Surrogate-model predictions

Q: What does ML-HSE06 give for Si at a site normally held by In with the Ni interstitial as its nearest neighbour in bixbyite In2O3?
A: The binding energy (positive if they attract) (Si_In(+1) + Ni_i(0) → Si_In–Ni_i(+1)) is 0.65 eV.

Q: What does ML-predicted HSE06 give for the In_Al-Ti_Al pair in cubic AlAs?
A: The binding energy (positive if they attract) (In_Al(0) + Ti_Al(0) → In_Al–Ti_Al(0)) is 0.06 eV.

Q: What does surrogate HSE06 give for the Ge_Ga-F_i pair in β-Ga2O3?
A: The pair binding energy (Ge_Ga(+1) + F_i(0) → Ge_Ga–F_i(+1)) is -0.07 eV.

Q: What does estimated HSE06 give for the first-neighbour pair formed by the C-on-S substitution and B on the Mo sublattice in bulk 2H-MoS2?
A: The pair binding energy for a Fermi level at the valence band's top is 1.13 eV.